Approximate values from a learned model for real and hypothetical materials (not first-principles results).

We ran ML-r²SCAN on C in the Pt matrix (T = 900 K) and found that its ΔG_seg (bulk → GB) is -0.31 eV.

We ran ML-r2SCAN+rVV10 on Ra4SeS3 (Cmmm) (at 300 K) and found that its kL (no isotope scattering) is 3.7 W m-1 K-1.

When the HfSiO4–Nb3Sr interface is calculated with ML-r²SCAN (remark: a learned potential made the glass), the W_sep (unrelaxed) is 2.12 J/m².

When Cr2Sb6Au2N3(111) surface (Pm-3m) is calculated with ML-r²SCAN, the surface energy σ is 0.39 J/m².

When Y2SF4(10-17) surface (R-3m) is calculated with ML-r2SCAN+rVV10, the E_vac − E_VBM is 6.12 eV.

We ran ML-r2SCAN+rVV10 with HSE06 band edges on F incorporated on the Te sublattice (FTe) in Ag2Al2Te3S (C2) (in the growth that favours it most) (remark: further charges may be stable) and found that its formation energy ΔEf with the Fermi level at the center of the bandgap is 2.15 eV.

We ran ML-r2SCAN with hybrid band edges on SiO0.44N1.04/4H-SiC (remark: a learned potential made the glass; this method failed a lab check) and found that its CBO (Si1O0.44N1.04 minus 4H-SiC) is 1.95 eV.

We ran ML-HSE06 on amorphous Sc46Si39Ta15 oxide (remark: a learned potential made the glass) and found that its estimated electronic band gap taking tail states into account is 5.29 eV.

When Ni in Ru at 650 K is calculated with ML-r²SCAN, the ΔG_seg (bulk → GB) is -0.38 eV.

We ran ML-r2SCAN+U on K4LiNpNi3F14 (P-1) and found that its K0 is 59 GPa.

We ran ML-r²SCAN on the HfSiO4–crystalline ZnN interface (remark: a learned potential made the glass) and found that its W_sep (unrelaxed) is 1.19 J/m².

We ran ML-HSE06 on Si0.39La0.33Al0.28O1.7 glass (remark: a learned potential made the glass) and found that its estimated electronic band gap taking tail states into account is 5.64 eV.

We ran ML-HSE06 + spin-orbit coupling on an In0.5625Ga0.4375As/In0.3125Al0.6875As0.875P0.125 heterostructure, (110) orientation, at the in-plane lattice constant of GaAs (remark: this method failed a lab check) and found that its ΔEc (In0.3125Al0.6875As0.875P0.125 relative to In0.5625Ga0.4375As) is 0.45 eV.

We ran ML-r²SCAN on a neutral S vacancy (VS) in Ag2ZnGeS4 (I-4) (S-rich) and found that its ΔEf is 2.04 eV.

We ran ML-r²SCAN on the cobalt gallium arsenide Co12Ga3As (P4/mmm) and found that its estimated band gap is 0.00 eV.

We ran ML-r²SCAN on the (0001) surface of lanthanum thulium oxide La6Tm2O11 (P63/mmc) (remark: 4f levels left out) and found that its E_vac − E_VBM is 3.35 eV.

When the copper iridium boride CuIr2B (P4/mmm) is calculated with ML-r²SCAN, the rigidity modulus is 103 GPa.

When the (0001) surface of rubidium zinc oxide Rb2Zn2O3 (R-3m) is calculated with ML-r²SCAN, the surface energy σ is 0.27 J/m².

When a neutral O vacancy (VO) in C24H20N2O12 (P-1) (O-rich) is calculated with ML-r²SCAN, the ΔEf is 2.03 eV.

When B2Te8N2O7 (Pmm2) is calculated with an ML model of an optimally tuned hybrid, the estimated band gap is 0.89 eV.

When the (111) surface of zinc lead oxide ZnPb3O4 (Fm-3m) is calculated with ML-r²SCAN, the E_vac − E_VBM is 4.61 eV.

When a Mg self-interstitial (Mg_i) in magnesium orthotellurate (Mg3TeO6) (R-3) is calculated with ML-DD-RSH-CAM (remark: further charges may be stable), the trap level Et − Ev (0/+) is 5.85 eV.

When the lithium nickel tin selenide Li4NiSn2Se7 (Cc) is calculated with ML-HSE06, the estimated band gap is 2.14 eV.

We ran ML-r2SCAN with HSE06 band edges on Au incorporated on the Zn sublattice (AuZn) in cadmium zinc sulfide CdZn2S3 (Cc) (in the growth that favours it most) (remark: further charges may be stable) and found that its formation energy ΔEf with the Fermi level at the center of the bandgap is 1.04 eV.